{"compound": "a-Si₀.₅₄Ge₀.₃₇P₀.₀₉O₂.₀₄", "method": "ML-r²SCAN", "remark": "a learned potential made the glass", "εs": 4.53}
{"compound": "C₄₉-TiSi₂/H-terminated diamond(001) Schottky junction", "method": "ML-r2SCAN with HSE06 band edges", "remark": "this method failed a lab check", "n-type Schottky barrier height [eV]": 4.84}
{"compound": "Bi₂PdZrO₆", "space_group": "C2, no. 5", "system": "missing O atom (VO)", "method": "ML-HSE06", "remark": "further charges may be stable", "donor level (+1/0) above Ev [eV]": 1.64}
{"compound": "V₄MnIr₅ (100)", "space_group": "P4/mmm, no. 123", "method": "ML-r²SCAN", "surface energy per unit area [J/m2]": 2.84}
{"compound": "TiNdSi₂Sb₂", "space_group": "P4mm, no. 99", "method": "ML-r²SCAN", "bulk modulus B0 [GPa]": 90}
{"compound": "La2MgMnO6", "space_group": "P21/c", "method": "ML-r²SCAN", "mh [m₀]": 3.3}
{"compound": "amorphous Al26P6Se68", "method": "ML-r2SCAN+rVV10", "remark": "a learned potential made the glass", "mass density (ρ) [g/cm^3]": 3.84}
{"compound": "C₁₂H₁₂CdI₂N₂ (40-1)", "space_group": "C2, no. 5", "method": "ML-r2SCAN+rVV10", "IP [eV]": 5.64}
{"compound": "Ga₃Bi₇Te₃W₂O₃₀", "space_group": "C2, no. 5", "method": "ML-r²SCAN", "bulk modulus B0 [GPa]": 105}
{"compound": "NiIrGa", "space_group": "Cm, no. 8", "method": "ML-r²SCAN", "ωp [eV]": 4.30}
{"compound": "PdSn on AlGaN2(10-10)", "method": "ML-r²SCAN", "γ_int [J/m2]": 2.00}
{"compound": "digallium trisulfide", "space_group": "P321, no. 150", "system": "neutral missing S atom (VS), S-rich growth conditions", "method": "ML-r2SCAN+rVV10", "formation energy [eV]": 1.84}